Estimates, from a fitted model

# ML-estimated band gap E_g [eV]; ML-estimated formation enthalpy [eV/atom]
Gd4SiS8 | 2.7 -2.01
Zn0.99Mg0.01Se | 2.7 -0.87
SnZn2Se4 | 1.8 -0.66
EuAg10SnTe2Se14 | 0.72 -0.30
Mg0.92Pt0.08O | 4.3 -2.88
Tl2SbAs2S7 (P21/c, #14) | 1.9 -0.26
Zn4V4Rb2O15 (C2/c, #15) | 3.0 -2.25
EuAg2GeSe4 | 1.8 -0.79
RhScSr3O6 (R-3c, #167) | 2.7 -2.90
Nd0.15Tb0.85CoO3 | 1.3 -2.64
AgAlSeO | 2.3 -1.45
K1.84Rb0.16SnAu2S4 | 2.7 -0.73
Zn9GeS6I8 | 2.9 -0.78
ZnInPS | 2.1 -0.66
MgCa2SO6 | 6.7 -2.81
Si0.15Ge0.85Te | 0.69 -0.20
NiC4N6 | 3.4 0.36
SiP0.4As1.6 | 1.0 -0.17
W2CrS7 | 1.4 -0.69
YBi1.3Sb0.7ClO4 | 2.2 -2.20
K2BaP2O7 | 7.0 -2.85
Fe4CuZnS8 | 0.61 -0.60
As1.5Se3P0.5 | 2.0 -0.15
Rb0.25K0.75TmZnSe3 | 2.5 -1.58
GaTl2BS4 | 2.5 -0.60
CuEr2O4 | 1.7 -3.05
CaMg0.86Zn1.14N2 | 2.4 -0.76
Sr2HClO6 | 6.1 -1.72
BaNbO2(AsO4) | 3.8 -2.54
LaB66 | 1.0 -0.16
PrTaO4 | 4.4 -3.52
Ca2S5O14 | 5.6 -1.88